Rough figures, taken from calculations and perturbed at random

Within approximate hybrid DFT (HSE06), Sb incorporated on the Sn sublattice next to a vacancy on the Sn sublattice in rutile tin(IV) oxide [P42/mnm, no. 136] (remark: the host may rearrange around Sb_Sn–v_Sn(0); Sb_Sn–v_Sn can rearrange into a lower defect; the host may rearrange around v_Sn(-1); v_Sn can rearrange into a lower defect) is found to have a binding energy (positive if they attract) (Sb_Sn(+1) + v_Sn(-1) → Sb_Sn–v_Sn(0)) of 0.97 eV. Within approximate hybrid DFT (HSE06), a vacancy on the O sublattice in sapphire (aluminum(III) oxide) is found to have a transition level below conduction band (+1/0) of 4.15 eV. Within approximate hybrid DFT (HSE06), Zn incorporated on the Ga sublattice next to Zr incorporated on the Ga sublattice in monoclinic gallium sesquioxide is found to have a binding energy (positive if they attract) (between neutral defects) of 3.07 eV. Within approximate hybrid DFT (HSE06), a Si-on-Hf antisite defect next to H in an interstitial position in zircon-type hafnium(IV) silicate (remark: some electrons of Si_Hf–H_i(-3) may be the host's own) is found to have a transition level above valence band (-1/-3) of 6.79 eV. F incorporated on the O sublattice next to Zr incorporated on the Y sublattice in bixbyite yttrium sesquioxide was studied in approximate hybrid DFT (HSE06), where its binding energy (positive if they attract) (F_O(-1) + Zr_Y(-1) → F_O–Zr_Y(-2)) equals -0.32 eV. Within approximate DFT (r2SCAN), Al migration by the interstitial mechanism in HfZrO4 [Pc] (ordered ferroelectric, charge +3) is found to have a migration barrier (along [1 0 0]) of 2.69 eV. Within approximate hybrid DFT (HSE06), In incorporated on the Zn sublattice next to H in an interstitial position in zinc monoxide is found to have a transition level above valence band (+2/0) of 2.55 eV. Within approximate DFT (r2SCAN), diffusion of interstitial W in orthorhombic disilicon dinitride oxide (doubly positive, unpaired electrons: 2) (remark: If the spin changes on the way, to 4 unpaired electrons, the barrier in r2SCAN could be as low as 0.76 eV; If the spin changes on the way, to 4 unpaired electrons, the barrier in HSE06 could be as low as 0.77 eV) is found to have a migration barrier (along [0 0 1]) of 0.99 eV. Within approximate hybrid DFT (HSE06), S incorporated on the O sublattice next to S incorporated on the O sublattice in monoclinic hafnium(IV) oxide [P21/c, no. 14] (remark: a level of S_O–S_O may be missing) is found to have a transition level above valence band (+4/+2) of 1.08 eV. Within approximate hybrid DFT (HSE06), Li on Al's site next to Li on Al's site in wurtzite AlN [P63mc] (remark: the host may rearrange around Li_Al–Li_Al(0); Li_Al–Li_Al can rearrange into a lower defect) is found to have a binding energy (positive if they attract) (Li_Al(0) + Li_Al(0) → Li_Al–Li_Al(0)) of 0.48 eV. Within approximate hybrid DFT (HSE06), Ga incorporated on the In sublattice next to Si incorporated on the In sublattice in bixbyite diindium trioxide [Ia-3, no. 206] is found to have a binding energy (positive if they attract) (Fermi level at the conduction band's bottom) of -0.35 eV. Within approximate hybrid DFT (HSE06), substitutional Pt next to O in an interstitial position in elemental silicon is found to have a binding energy (positive if they attract) (Pt_Si(-1) + O_i(0) → Pt_Si–O_i(-1)) of 0.56 eV. Within approximate hybrid DFT (HSE06), B on Si's site next to C on N's site in β-Si3N4 [P63/m] is found to have a transition level above valence band (+2/+1) of -0.34 eV. Within approximate hybrid DFT (HSE06), F on O's site next to a vacancy of Mg in MgO [Fm-3m] is found to have a transition level above valence band (0/-1) of 0.63 eV. Within approximate hybrid DFT (HSE06), Zn on Ga's site next to a vacancy of Ga in zinc-blende GaSb [F-43m] is found to have a binding energy (positive if they attract) (Zn_Ga(-1) + v_Ga(-1) → Zn_Ga–v_Ga(-2)) of -0.07 eV. Within approximate hybrid DFT (HSE06), Zr incorporated on the La sublattice next to a vacancy on the La sublattice in A-lanthanum sesquioxide (remark: the host may rearrange around Zr_La–v_La(-4); Zr_La–v_La(-4) may not be converged) is found to have a binding energy (positive if they attract) (Fermi level at the conduction band's bottom) of -0.01 eV.